The numbers that follow are not calculations or measurements: all are machine-learned estimates of what the specified method would give. Some random noise has been added.

The ML-predicted HSE06 functional places the E_b (energy cost of separating the pair) for neutral pair from neutral constituents for N on O's site next to P on O's site in wurtzite BeO (P63mc) at 2.68 eV.
The short answer is that the ML-predicted HSE06 pair binding energy (neutral pair from neutral constituents, energy cost of separating the pair) for Sn on Ti's site next to Zr on Ti's site in tetragonal SrTiO3 (I4/mcm) is 0.06 eV.
The short answer is that the ML-predicted HSE06 pair binding energy for neutral pair from neutral constituents (positive = bound) for Fe on Ti's site next to Te on O's site in rutile TiO2 (P42/mnm) is 1.6 eV.
ML-predicted HSE06 predicts the binding energy (positive if they attract) (between neutral defects) for the copper–gold complex (Cu_i–Au_i) in rutile GeO2 (No. 136) to be 1.3 eV.
[ML-predicted HSE06] The pairwise binding energy for ML MoS$_2$ with a single C adatom sitting right next to Sc substituting for Mo (remark: all defects neutral) is 1.4 eV.
Question: For ML WS$_2$ with the Sc_W substitutional defect sitting right next to substitutional C on the S site, what is the binding energy (drop in energy from two distant neutral defects to one neutral pair) in ML-predicted HSE06? Answer: 0.9 eV.
The short answer is that the ML-predicted HSE06 binding energy (positive if they attract) (between neutral defects) for Si on Ti's site next to Zr on Ti's site in tetragonal SrTiO3 (I4/mcm) is 0.8 eV.
Going by ML-predicted HSE06, the pair binding energy (neutral charge states, negative if unbound) for the nearest-neighbour configuration of one S atom adsorbed on the sheet and the As-on-Mo substitution in ML MoSe$_2$ should be 0.68 eV.
Estimated binding energy of the complex (isolated defects minus complex) for neutral defects for the N–Ti complex (N_i–Ti_i) in cubic C (Fd-3m) (ML-predicted HSE06): about 6.1 eV.
We consider a Li interstitial complexed with substitutional Ta on the Si site (Li_i–Ta_Si) in zircon-type ZrSiO4, for which the ML-predicted HSE06 association energy for neutral defects (energy cost of separating the pair) is 0.7 eV.
For the (Wᵢ–Alᵢ) defect complex in rutile titanium dioxide (P4₂/mnm), the binding energy (positive if they attract) (between neutral defects) at the ML-predicted HSE06 level of theory is -0.8 eV.
The binding energy of the complex for neutral pair from neutral constituents (isolated defects minus complex) for a defect pair of a N vacancy and interstitial Sc in gallium(III) nitride (GaN), according to ML-predicted HSE06, is 1.64 eV.
We report the ML-predicted HSE06 binding energy E_b for neutral defects (energy released on pairing) for the copper interstitial paired with the sulfur interstitial in cubic ZnTe as 1.6 eV.
In the case of a Ta–N defect pair (Ta$_{i}$–N$_{i}$) in wurtzite BeO, the pair binding energy (neutral pair from neutral constituents, positive if bound) from ML-predicted HSE06 is 7.0 eV.
If ML-predicted HSE06 is used for the Cd–Au complex (Cd_Be–Auᵢ) in wurtzite BeO (P6₃mc, No. 186), the resulting binding energy of the complex (neutral defects, positive if bound) is 1.10 eV.
